Estimates for ideal, clean interfaces

P6_3/mmc Hf(10-10)/P4/nmm BaHI(001) interface by ML-r²SCAN+rVV10 (remark: this method failed a lab check: work of separation) -> work of interfacial separation 0.64 J m⁻²
Pm-3n Nb3Au(110)/Pm-3m Fe4N(100) interface by ML-r²SCAN+rVV10 -> work of interfacial separation 4.73 J m⁻²